{"compound": "Mo3O12TeTh2", "space_group": "C2/c", "method": "ML-r²SCAN+rVV10", "longitudinal wave speed cL [km/s]": 4.53}
{"compound": "BeF48Mn7Sn8", "space_group": "Fdd2", "method": "ML-r²SCAN+U", "longitudinal wave speed cL [km/s]": 4.05}
{"compound": "PtRu5Ti4", "space_group": "P4/mmm", "method": "ML-r2SCAN", "longitudinal wave speed cL [km/s]": 6.03}
{"compound": "LaScSeTe", "space_group": "R3m", "method": "ML-r²SCAN+rVV10", "longitudinal wave speed cL [km/s]": 4.43}
{"compound": "CoGdNaNbO6", "space_group": "I4", "method": "ML-r²SCAN+U", "longitudinal wave speed cL [km/s]": 6.80}
{"compound": "Au7Ba", "space_group": "Fm-3m", "method": "ML-r2SCAN", "longitudinal wave speed cL [km/s]": 2.66}
{"compound": "Bi2Sn2V3", "space_group": "P6_3/mmc", "method": "ML-r2SCAN", "longitudinal wave speed cL [km/s]": 3.82}
{"compound": "CaIn24La3", "space_group": "C2/m", "method": "ML-r2SCAN", "longitudinal wave speed cL [km/s]": 3.06}
{"compound": "TiVSi2Ge2", "space_group": "P4mm", "method": "ML-r2SCAN", "longitudinal wave speed cL [km/s]": 7.27}
{"compound": "CuAsAu", "space_group": "Pnma", "method": "ML-r2SCAN", "longitudinal wave speed cL [km/s]": 3.41}
{"compound": "Mg4PPtSe2", "space_group": "P2/m", "method": "ML-r2SCAN", "longitudinal wave speed cL [km/s]": 4.76}
{"compound": "As3Fe8Se3Si2", "space_group": "P-4m2", "method": "ML-r2SCAN", "longitudinal wave speed cL [km/s]": 4.00}
{"compound": "Ag4Au2Pd3", "space_group": "C2/m", "method": "ML-r2SCAN", "longitudinal wave speed cL [km/s]": 3.84}
{"compound": "MnNi2O8P2", "space_group": "P2_1/c", "method": "ML-r²SCAN+U", "longitudinal wave speed cL [km/s]": 6.53}
{"compound": "PSbSr3", "space_group": "P2_1/c", "method": "ML-r²SCAN+rVV10", "longitudinal wave speed cL [km/s]": 3.93}
{"compound": "Ga3La", "space_group": "P6_3/mmc", "method": "ML-r2SCAN", "longitudinal wave speed cL [km/s]": 4.31}